Machine-learning estimates, not calculations

[surrogate r2SCAN+rVV10] niobium disilicide (0001)/magnesium metavanadate (001) junction (remark: this method failed a lab check: work of separation): work of separation = 1.3 J/m²